tetragonal GePd₁₂Sn₃ in P4/mmm, #123 by ML-r²SCAN -> v_F,rms 3.51 ×10⁵ m/s